Q: What does ML-r2SCAN+rVV10 give for Cr(110) on Mo-ended Mo2B(001) (CuAl2 structure) (remark: this method failed a lab check)?
A: The work of separation is 4.88 J/m².

Q: What does ML-r2SCAN give for a dilute Fe solute in Mg (P63/mmc)?
A: The heat of solution from its element is 1.01 eV.